MoN₄Zn₃(0 1 2) slab (Pmn2₁, No. 31)
functional: an ML model of the study of adsorption in HSE06 (starting from r²SCAN's structures)
energy of adsorption of CO from the Heyd–Scuseria–Ernzerhof (HSE06) functional: -0.54 eV

Mn₂Ni(1 1 1) slab (Fm-3m, No. 225)
functional: an ML model of the study of adsorption in HSE06+D4 (starting from r²SCAN's structures)
HSE06+D4 adsorption energy of hydrogen: -0.69 eV

Pt2Ti (P-62m), (11-21) surface
functional: ML-RPBE
RPBE-calculated adsorption energy E_ads for CO: -1.30 eV

Ag₄As₆Rh₇(1 1 1) slab (Im-3m, No. 229)
functional: ML-RPBE
RPBE-calculated adsorption energy E_ads for CO: -1.50 eV

Hg₃Na₄Pb₂S₁₂Zn₃(1 1 2) slab (I-4, No. 82)
functional: an ML model of the study of adsorption in HSE06+D4 (starting from r²SCAN+rVV10's structures)
HSE06+D4 adsorption energy of sulfur: 0.23 eV

Pa2Ni2P3Ru (Cm), (210) surface
functional: an ML model of the study of adsorption in HSE06 (starting from r²SCAN's structures)
Ead of Cl using HSE06: -1.98 eV

Ga₃Ti₄W(1 1 0) slab (I4/mmm, No. 139)
functional: ML-DFT (r2SCAN)
adsorption energy E_ads of H at the r2SCAN level: -1.24 eV

Sm9MnGa2B4P8 (R-3), (11-20) surface
functional: an ML model of the study of adsorption in HSE06 (starting from r²SCAN's structures)
energy of adsorption of H₂O from the Heyd–Scuseria–Ernzerhof (HSE06) functional: -0.92 eV

AsErSe(1 0 0) slab (Pnma, No. 62)
functional: ML-DFT (r2SCAN)
adsorption energy E_ads of H at the r2SCAN level: 0.66 eV

Bi₂In₂La(0 0 1) slab (P4/nmm, No. 129)
functional: an ML model of the study of adsorption in HSE06+D4 (starting from r²SCAN's structures)
HSE06+D4 adsorption energy of sulfur: -0.74 eV

GdFeCoSi2 (I-4m2), (110) surface
functional: ML-RPBE
S adsorption energy (RPBE): -2.27 eV

Ga₃Ta(1 1 1) slab (Pm-3m, No. 221)
functional: ML-RPBE
O adsorption energy (RPBE): -0.44 eV

InMn(1 1 1) slab (Pm-3m, No. 221)
functional: ML-DFT (r2SCAN)
*NH₃ adsorption energy ΔE from r2SCAN: -0.74 eV

Mn2CrSe4 (C2/m), (001) surface
functional: ML-RPBE
RPBE-calculated adsorption energy E_ads for OH: 0.58 eV

NiPt₂Sn(1 1 1) slab (Fmmm, No. 69)
functional: ML-RPBE
H adsorption energy (RPBE): -0.51 eV

Al₄Zn₉(1 0 0) slab (I4/mmm, No. 139)
functional: ML-DFT (r2SCAN)
adsorption energy E_ads of F at the r2SCAN level: -1.25 eV